Estimates, from a fitted model

Table. ML-estimated energy gap [eV].
CaLaMoS2.55O0.45: 1.09
KAg2BiS3: 1.55
O0.05Te0.95 (space group P3121): 0.40
V0.102Ti0.918S2: 0.55
RbCdBiSb4Te9: 0.38
CdIn3AgSe6: 1.19
Na3.8Mn1.2ReO6: 1.05
Li2CdGeSe4: 2.20